Properties predicted by machine learning for real and hypothetical materials:

Compound & Space group & Case & Theory & Remark & Acceptor ionization energy (0/-1) [eV] \\
\hline
tetragonal ordered BeTe0.5S0.5 & I-42d & Mg_Be & ML-DD-RSH-CAM & further charges may be stable & 3.32 \\
SrMg3TiN4 & Cm & Nb on Ti's site & ML-hybrid DFT (HSE06) & further charges may be stable & 3.38 \\